These calculated values have been blurred a little, so none is exact.

If approximate r²SCAN is used for a Mg atom occupying a Hf lattice site neighboring a W atom occupying a Hf lattice site (MgHf–WHf) in ordered Hf0.5Zr0.5O2 (Pc, ordered alloy), the resulting (−1/−2) level relative to the valence band maximum is about 3.60 eV.
Density functional theory with approximate HSE06 puts the (0/−1) level relative to the valence band maximum for a B atom occupying a Si lattice site neighboring a vacant Si site (BSi–VSi) in zinc-blende Si0.5Ge0.5 (F-43m, ordered alloy) (remark: B_Si–v_Si can rearrange into a lower defect) at about 0.04 eV.
If approximate HSE06 is used for Be on Si's site next to vanadium (V, which isn't a vacancy) on Si's site in 4H-SiC (P63mc), the resulting (−1/−2) level relative to the valence band maximum is about 1.54 eV.
The approximate HSE06 functional places the (+2/+1) level relative to the valence band maximum for a S atom occupying an O lattice site (SO) in alpha-quartz GeO2 (P3121) (remark: the host may rearrange around S_O(+2)) at 1.16 eV.
We consider La on Zr's site next to N on O's site in HfZrO4 (Pc, an ordered alloy), for which the approximate r²SCAN (+2/+1) level relative to the valence band maximum is 0.54 eV.
The approximate HSE06 (+1/−1) level relative to the valence band maximum for a B atom occupying a C lattice site neighboring interstitial C (B_C–C_i) in 4H-SiC (remark: B_C–C_i(+1) has rearranged away from the named sites) is 2.20 eV.
Evaluating the (+1/−1) level relative to the valence band maximum for a C atom occupying an O lattice site neighboring an interstitial H atom (C_O–H_i) in monoclinic ZrO2 with approximate PBE0 gives 3.40 eV.
The approximate PBE0 prediction for the (+2/0) level relative to the valence band maximum of a N atom occupying an O lattice site (NO) in bixbyite Sc2O3 is 2.28 eV.
Evaluating the (0/−1) level relative to the valence band maximum for a La atom occupying a Hf lattice site neighboring an interstitial Li atom (La_Hf–Li_i) in monoclinic HfO2 (remark: some electrons of La_Hf–Li_i(-1) may be the host's own) with approximate PBE0 gives about 6.1 eV.
